Estimated by a model fitted to DFT

| Formula | Method | Remark | Work of separation [J/m2] |
|---|---|---|---|
| FeAs2 (001) on top of RuSb2 (010) | ML-predicted r2SCAN+rVV10 | - | 2.1 |
| CoPt (101) on top of LiBr (100) | ML-predicted r2SCAN+rVV10 | this method failed a lab check: work of separation | 0.4 |
| TiRu (110) on top of Mg (0001) | ML-predicted r2SCAN+rVV10 | - | 2.8 |
| Tm (10-10) on top of YMg (110) | ML-predicted r2SCAN+rVV10 | - | 2 |